Machine-learning estimates, not calculations

Formula & Functional & Remark & Result \\
\hline
Na$_2$O(111) covered by Pb(001) & ML-predicted r²SCAN+rVV10 & this method failed a lab check: a work of adhesion's change between two substrates & reversible work per unit area to separate the interface into two free surfaces 0.4 J m-2 \\
Bi$_4$O$_7$(010) (P$\bar{1}$)/TlInS$_2$(0001) (P6$_3$/mmc) junction & ML-predicted r²SCAN+rVV10 & - & work per unit area to separate the interface into two free surfaces 1 J m-2 \\
Pm-3m ZrRu(110) on C2/c Y2GeO5(20-1) & ML-predicted r²SCAN+rVV10 & this method failed a lab check: work of separation & work per unit area to separate the interface into two free surfaces 2.3 J m-2 \\
Ho(0001) (P6$_3$/mmc)/MnAs(10$\bar{1}$0) (P6$_3$/mmc) junction & ML-predicted r²SCAN+rVV10 & - & work per unit area to separate the interface into two free surfaces 2.9 J m-2 \\
LaRh$_2$(100) (Fd$\bar{3}$m)/Si$_3$N$_4$(10$\bar{1}$0) (P31c) junction & ML-predicted r²SCAN+rVV10 & this method failed a lab check: work of separation & work per unit area to separate the interface into two free surfaces 3.2 J m-2 \\
TaC(001) covered by Pt$_3$Sn(111) & ML-predicted r²SCAN+rVV10 & this method has passed no lab check, and failed one on pairs that react & reversible work per unit area to separate the interface into two free surfaces 2.5 J m-2 \\
ZrTe$_2$(0001) (P$\bar{3}$m1)/RbHoS$_2$(0001) (R$\bar{3}$m) junction & ML-predicted r²SCAN+rVV10 & this method failed a lab check: work of separation & work per unit area to separate the interface into two free surfaces 0.3 J m-2 \\
Zr(0001) (P6$_3$/mmc)/PdCu$_3$(111) (Pm$\bar{3}$m) junction & ML-predicted r²SCAN+rVV10 & - & work per unit area to separate the interface into two free surfaces 4 J m-2 \\
YTaO$_4$($\bar{1}$11) covered by CoAl(110) & ML-predicted r²SCAN+rVV10 & this method failed a lab check: a work of adhesion's change between two substrates & reversible work per unit area to separate the interface into two free surfaces 0.8 J m-2 \\
TiGa$_3$(001) (I4/mmm)/BaCO$_3$(101) (Pnma) junction & ML-predicted r²SCAN+rVV10 & this method failed a lab check: work of separation & work per unit area to separate the interface into two free surfaces 0.7 J m-2 \\
Nb$_3$Au(100) (Pm$\bar{3}$n)/Pd(100) (Fm$\bar{3}$m) junction & ML-predicted r²SCAN+rVV10 & - & work per unit area to separate the interface into two free surfaces 4.9 J m-2 \\
MgCl$_2$(0001) (P$\bar{3}$m1)/CsAgO(110) (I4/m) junction & ML-predicted r²SCAN+rVV10 & - & work per unit area to separate the interface into two free surfaces 0.2 J m-2 \\
Ti$_2$GaN(0001) (P6$_3$/mmc)/VN(100) (Fm$\bar{3}$m) junction & ML-predicted r²SCAN+rVV10 & - & work per unit area to separate the interface into two free surfaces 4.4 J m-2 \\
W(110) on Si-ended RuSi(111) (caesium chloride structure) & ML-predicted r²SCAN+rVV10 & this method has passed no lab check, and failed one on pairs that react & reversible work per unit area to separate the interface into two free surfaces 4.4 J m-2 \\
Pm-3m ErMg(111) on F-43m ScNiBi(110) & ML-predicted r²SCAN+rVV10 & this method failed a lab check: work of separation & work per unit area to separate the interface into two free surfaces 2.2 J m-2 \\
Pd$_{13}$Te$_3$(111) (Fd$\bar{3}$m)/WSe$_2$(0001) (P6$_3$/mmc) junction & ML-predicted r²SCAN+rVV10 & this method failed a lab check: work of separation & work per unit area to separate the interface into two free surfaces 1 J m-2 \\
NbAs(101) (I4$_1$md)/Pd(100) (Fm$\bar{3}$m) junction & ML-predicted r²SCAN+rVV10 & - & work per unit area to separate the interface into two free surfaces 3.7 J m-2 \\
Sb$_2$S$_3$(100) (Pnma)/BeTe(110) (F$\bar{4}$3m) junction & ML-predicted r²SCAN+rVV10 & - & work per unit area to separate the interface into two free surfaces 0.3 J m-2 \\
I41/a SrZnF4(101) on P-3m1 CaMg2N2(10-11) & ML-predicted r²SCAN+rVV10 & - & work per unit area to separate the interface into two free surfaces 1.6 J m-2 \\
Co$_2$Si(101) (Pnma)/SrMg(110) (Pm$\bar{3}$m) junction & ML-predicted r²SCAN+rVV10 & - & work per unit area to separate the interface into two free surfaces 2.6 J m-2 \\
P4/mmm FePt(001) on Pnma SrH2(001) & ML-predicted r²SCAN+rVV10 & this method failed a lab check: work of separation & work per unit area to separate the interface into two free surfaces 1.6 J m-2 \\
TbHg(110) (Pm$\bar{3}$m)/LaAlO$_3$(10$\bar{1}$4) (R$\bar{3}$c) junction & ML-predicted r²SCAN+rVV10 & this method failed a lab check: work of separation & work per unit area to separate the interface into two free surfaces 1.9 J m-2 \\
Ge$_2$ON$_2$(110) (Cmc2$_1$)/Bi$_2$SiO$_5$(100) (Cmc2$_1$) junction & ML-predicted r²SCAN+rVV10 & - & work per unit area to separate the interface into two free surfaces 2.2 J m-2 \\
Fm-3m Ir(111) on P42/mnm Ti2N(111) & ML-predicted r²SCAN+rVV10 & - & work per unit area to separate the interface into two free surfaces 5.6 J m-2 \\